Estimated by a model fitted to DFT

Compound  Theory  Remark  Work of separation [J/m²]
CuAl2(110) on an YbPd(110) substrate  ML-r2SCAN+rVV10  -  2.4
Ti2Se(110) on a SrSn(111) substrate  ML-r2SCAN+rVV10  -  1.8
Cu(100) on a Pd7Se2(10-1) substrate  ML-r2SCAN+rVV10  -  3
NdSb(100) on a GdNbO4(110) substrate  ML-r2SCAN+rVV10  this method failed a lab check: work of separation  1
RbLuO2(0001) on a Ba3V2O8(0001) substrate  ML-r2SCAN+rVV10  -  0.7
VIr3(110) on a ZrC(100) substrate  ML-r2SCAN+rVV10  -  3.4
Ni(110) on a V8N(110) substrate  ML-r2SCAN+rVV10  -  4.9
Tm(0001) on a PbBr2(001) substrate  ML-r2SCAN+rVV10  this method failed a lab check: work of separation  1.9
fcc Co(111) on a KLaS2(0001) substrate  ML-r2SCAN+rVV10  this method failed a lab check: work of separation  0.4
R3m NiS(10-11) on Cmcm ScGe(001)  ML-r2SCAN+rVV10  -  2.1
hexagonal La(0001) on a Hf3AlN(001) substrate  ML-r2SCAN+rVV10  -  2.3
V3S(101) on a VRh3(111) substrate  ML-r2SCAN+rVV10  -  4.1
WSi2(001) on a RuGe(100) substrate  ML-r2SCAN+rVV10  this method failed a lab check: work of separation  3.9
Al2O3(01−12) (corundum structure) with a Rh(001) overlayer  ML-r2SCAN+rVV10  this method failed a lab check: a work of adhesion's change between two substrates  1.8
P6/mmm SrPd5(0001) on P-31m Ta2N(0001)  ML-r2SCAN+rVV10  -  5.7
P4/nmm CuMnAs(100) on P6/mmm NdGa2(10-11)  ML-r2SCAN+rVV10  -  2